These calculated values have been blurred a little, so none is exact

compound	space group	system	method	remark	result
4H-SiC	-	B_Si substitution paired with P at a C site	approximate HSE06	B_Si–P_C(0) can rearrange into a lower defect	equilibrium binding energy at the valence band's top 1.18 eV
baddeleyite (ZrO2)	-	Ta_Zr-V_O complex	approximate HSE06	-	complex binding energy with E_F at the host's own trapped hole's level -0.68 eV
zinc-blende GaP	F-43m	empty P lattice site in the first coordination shell of the Ga vacancy	approximate HSE06	v_Ga can rearrange into a lower defect; v_P can rearrange into a lower defect	pair binding energy at total charge -3 1.73 eV
wurtzite GaN	P63mc	Ca on Ga's site next to Cd on Ga's site	approximate HSE06	-	stabilization energy of the pair in Ca_Ga(+1) + Cd_Ga(0) → Ca_Ga–Cd_Ga(+1) 0.51 eV
crystalline InGaZnO4, with Ga and Zn ordered in rows	-	Si_Ga-V_In complex	approximate HSE06	Si_Ga–v_In can rearrange into a lower defect	energy released by the reaction Si_Ga(+1) + v_In(-3) → Si_Ga–v_In(-2) 1.11 eV
wurtzite AlN	-	nearest-neighbor pair of a H atom at an interstitial site and Ca in place of one Al atom	approximate HSE06	-	neutral binding energy 4.49 eV
monoclinic HfO2	-	first-neighbour pair formed by Mg occupying one Hf site and substitutional Sr on the Hf site	approximate HSE06	the host may rearrange around Mg_Hf–Sr_Hf(+1); a lower state of Mg_Hf–Sr_Hf(+1) may be missing; the host may rearrange around Mg_Hf(+2); the host may rearrange around Sr_Hf(+2)	binding energy at E_F = the host's own trapped hole's level 0.66 eV
β-Ga2O3	-	N_O-Sn_Ga complex	approximate HSE06	-	Fermi-level-dependent binding energy at mid-gap 0.51 eV
zinc-blende GaAs	F-43m	Ga_As-Ga_As pair	approximate HSE06	-	binding energy evaluated at the valence band's top 0.55 eV
silicon	-	first-neighbour pair formed by a single Si vacancy and the Sn-on-Si substitution	approximate HSE06	-	neutral-state association energy 1.59 eV
hexagonal BN	-	Si on B's site next to a vacancy of B	approximate HSE06	Si_B–v_B(+1) has rearranged away from the named sites; v_B can rearrange into a lower defect	binding energy of the complex formed via Si_B(+1) + v_B(0) → Si_B–v_B(+1) 2.32 eV
wurtzite BeO	P63mc	complex of F at an O site and F on the O site	approximate HSE06	-	energy released by the reaction F_O(+1) + F_O(+1) → F_O–F_O(+2) -0.91 eV
HfZrO4	Pc	Ta in place of one Hf atom beside Al at a Hf site, an ordered alloy	approximate HSE06	-	charge-conserving binding energy for Al_Hf(-1) + Ta_Hf(0) → Al_Hf–Ta_Hf(-1) 0.18 eV
rhombohedral LaAlO3	-	Sr at a La site next to a vacancy on the La site	approximate HSE06	Sr_La–v_La(0) has rearranged away from the named sites; the host may rearrange around Sr_La–v_La(0)	binding energy for Sr_La(-1) + v_La(+1) → Sr_La–v_La(0) 0.95 eV
zinc-blende InP	-	carbon in place of one phosphorus atom paired with oxygen in place of one phosphorus atom	approximate HSE06	-	binding energy (Fermi level at the valence band's top) 0.6 eV
wurtzite ZnO	-	Zn monovacancy adjacent to Cu occupying one Zn site	approximate HSE06	-	binding energy (positive if they attract) (Cu_Zn(0) + v_Zn(-1) → Cu_Zn–v_Zn(-1)) 0.62 eV